Crystal & Symmetry & System & Functional & Remark & (0/-) defect level below the bottom of the conduction band [eV] \\
\hline
ordered GeSe$_{0.5}$S$_{0.5}$ & Pmc2$_{1}$ & Ge-site Pt (Pt$_{Ge}$) & ML-r2SCAN+rVV10 with HSE06 band edges & further charges may be stable & 0.8 \\
TiGeO$_{4}$ & F-43m & Ti-site vanadium & ML-r2SCAN with HSE06 band edges & further charges may be stable & 1.3 \\
YGaO$_{3}$ & Pnma & Ga-site Au (Au$_{Ga}$) & ML-HSE & further charges may be stable & 2.2 \\
Cd2AsCl2 & P21/c & O on Cl's site & ML-r2SCAN+rVV10 with HSE06 band edges & further charges may be stable & 1.9 \\
AuAlTe$_{2}$ & Ibam & Al-site Pd (Pd$_{Al}$) & ML-r2SCAN+rVV10 with HSE06 band edges & further charges may be stable & 0.8 \\
RuPSe & P21/c & interstitial H & ML-DD-RSH-CAM & further charges may be stable & 0.1 \\
CuZn$_{3}$InS$_{5}$ & P1 & Zn-site Li (Li$_{Zn}$) & ML-HSE & further charges may be stable & 2.1 \\
MgCN$_{2}$ & R-3m & N-site O (O$_{N}$) & ML-HSE & further charges may be stable & 1.7 \\